Estimates from a network trained on simulations for real and hypothetical materials.

Within ML-DFT (r2SCAN), WNi9Ga2 in P4/mmm is found to have a plasma frequency of 2.1 eV.

V3Nb on amorphous HfO2 was studied in ML-DFT (r2SCAN) (remark: a learned potential made the glass; this method failed a lab check), where its eWF equals 3.7 eV.

NbSn2/AlSb(001) was studied in ML-r²SCAN with HSE06 band edges (remark: this method failed a lab check), where its electron barrier height equals 1.0 eV.

Within ML-DFT (r2SCAN), a crystalline WPt/amorphous Al2O3 gate stack, with 2 interfacial O atoms per nm² (remark: a learned potential made the glass) is found to have an unrelaxed W_sep of 2.2 J/m².

Within ML-DFT (r2SCAN), the W impurity in Pt at T = 500 K is found to have a segregation free energy at grain boundaries (ΔF_seg) of 0.0 eV.

a-Si0.69Bi0.23Y0.08O1.082N0.509 was studied in ML-r²SCAN with HSE06's shift (remark: a learned potential made the glass; this method failed a lab check), where its estimated optical band gap (Tauc) equals 3.8 eV.

Within ML-r²SCAN+rVV10 with HSE06 band edges, Tl(0001) on a CaCO3(10−14) substrate is found to have an electron barrier height of 3.1 eV.

Within ML-HSE06+D3, MgSn7(SeCN)8O8 in Cm is found to have an E_form of -0.5 eV/atom.